Learned estimates of DFT results (not first-principles results).

ML-r2SCAN+rVV10 predicts that amorphous Zr72As28 oxide (remark: a learned potential made the glass) has a Young's modulus of 110 GPa.
ML-r2SCAN+rVV10 predicts that a-Al20.1Sr11.3Ti6.3Pb4.2O58.2 (remark: a learned potential made the glass) has a Young's modulus of 75 GPa.
ML-r2SCAN+rVV10 gives a-Si24.4Bi12.8B5.6O18.9N38.3 (remark: a learned potential made the glass) a Young's modulus of 107 GPa.
ML-DFT (r2SCAN) predicts that amorphous cobalt-silicon-boron alloy (64 at.% Co, 16 at.% Si and 20 at.% B) (remark: a learned potential made the glass; the modulus is about 15% above a fully relaxed glass's) has a Young's modulus of 195 GPa.
ML-DFT (r2SCAN) gives amorphous cobalt-boron alloy (71 at.% Co and 29 at.% B) (remark: a learned potential made the glass; the modulus is about 15% above a fully relaxed glass's) a Young's modulus of 199 GPa.
ML-r2SCAN+rVV10 gives amorphous tantalum-tellurium-selenium (3 at.% Ta, 24 at.% Te and 73 at.% Se) (remark: a learned potential made the glass) a Young's modulus of 14.7 GPa.
ML-DFT (r2SCAN) predicts that amorphous Ni55Au22B23 (remark: a learned potential made the glass; the modulus is about 15% above a fully relaxed glass's) has a Young's modulus of 100 GPa.
ML-r2SCAN+rVV10 predicts that a-Si24.3Te9O66.7 (remark: a learned potential made the glass) has a Young's modulus of 56 GPa.
ML-r2SCAN+rVV10 predicts that amorphous Hf48Si43Al9 oxynitride with 50% N (remark: a learned potential made the glass) has a Young's modulus of 158 GPa.
ML-r2SCAN+rVV10 gives amorphous hafnium-gallium-selenium (80 at.% Hf, 17 at.% Ga and 3 at.% Se) (remark: a learned potential made the glass) a Young's modulus of 100 GPa.
ML-r2SCAN+rVV10 predicts that a-Si19Ge6.8P6.5O67.7 (remark: a learned potential made the glass) has a Young's modulus of 59 GPa.
ML-DFT (r2SCAN) gives amorphous copper-zirconium-nickel-phosphorus alloy (58 at.% Cu, 25 at.% Zr, 12 at.% Ni and 5 at.% P) (remark: a learned potential made the glass; the modulus is about 15% above a fully relaxed glass's) a Young's modulus of 99 GPa.
ML-r2SCAN+rVV10 gives amorphous iridium-iron-niobium-oxygen (46 at.% Ir, 43 at.% Fe, 7 at.% Nb and 4 at.% O, ρ = 2.405 g/cm³) (remark: a learned potential made the glass) a Young's modulus of 180 GPa.
ML-r2SCAN+rVV10 predicts that a-Si26.5Sc13.6O32.9N27 (remark: a learned potential made the glass) has a Young's modulus of 141 GPa.
ML-r2SCAN+rVV10 predicts that amorphous Ta44Si33Nb23 oxide (remark: a learned potential made the glass) has a Young's modulus of 73 GPa.
ML-r2SCAN+rVV10 gives amorphous arsenic-antimony-selenium (23 at.% As, 50 at.% Sb and 27 at.% Se) (remark: a learned potential made the glass) a Young's modulus of 27.6 GPa.